Machine-learning estimates, not calculations

ferroelectric orthorhombic hafnium dioxide, As_{Hf}-Ta_{Hf} associate by ML-estimated HSE06 hybrid DFT (remark: shallow levels aren't counted) → (6-/4-) thermodynamic transition level above the valence band edge 5.64 eV